Note: every value here is a machine-learned estimate of the named method's result; none was calculated or measured. Some random noise has been added.

For reference, the ML-predicted r2SCAN segregation energy (final minus initial energy as the dopant leaves the semiconductor interior for the best interface site) for Cu (fcc) on Si(110) with W at an interstitial site at the interface (remark: an idealized interface) is about -1.8 eV.
If ML-predicted r2SCAN is used for substitutional P on the Si site located at the Si(001)/Rh3Se8 (relaxed from COD 9008145) boundary (remark: an idealized interface), the resulting interface segregation energy (lowest-energy interface site minus semiconductor bulk site) is about -0.66 eV.
In the ML-predicted r2SCAN description of S at an interstitial site placed at the amorphous Al0.9Mg0.1O1.45-on-SiGe(001) interface (remark: an idealized interface; a learned potential made the glass), the interfacial segregation energy is -2.0 eV.
The value we adopt for the ML-predicted r2SCAN segregation energy (minimum dopant energy over interface sites minus its energy within the semiconductor) of a single Co interstitial at an interface site in the Bi/Ge(001) stack (remark: an idealized interface) is -0.5 eV.
The entry for a single N atom replacing Si at the Si(111) face beneath a layer of TiAl3 (remark: an idealized interface) records the ML-predicted r2SCAN segregation energy (minimum dopant energy over interface sites minus its energy within the semiconductor) as -2.50 eV.
With exchange and correlation described by ML-predicted r2SCAN, the segregation energy (minimum dopant energy over interface sites minus its energy within the semiconductor) for a single Mg atom replacing Si at the SiGe(001) face beneath a layer of AuGa (remark: an idealized interface) is about -2.0 eV.
Note on an extra B atom between lattice sites at an interface site in the Nb3Rh/Si(001) stack (remark: an idealized interface): best-site segregation energy (interface minus semiconductor interior) with ML-predicted r2SCAN is -2.46 eV.
The ML-predicted r2SCAN number for the interfacial segregation energy of interstitial F placed at the Sc3In (relaxed from COD 2310365)-on-Si(110) interface (remark: an idealized interface) is -2.70 eV.
For the Ru_i defect placed at the Ni3Ge-on-Si(111) interface (remark: an idealized interface), we find the ML-predicted r2SCAN interfacial segregation energy to be -1.9 eV.
With exchange and correlation described by ML-predicted r2SCAN, the minimum segregation energy (interface minus semiconductor interior, at the most favourable site) for B occupying one Ge site at the interface of Au on Ge(111) (remark: an idealized interface) is -0.2 eV.
Turning to Nb at an interstitial site placed at the ScGe (CrB type)-on-SiGe(110) interface (remark: an idealized interface), the ML-predicted r2SCAN interface segregation energy (referenced to the dopant inside the semiconductor, negative if the best interface site attracts it) amounts to about -1.2 eV.
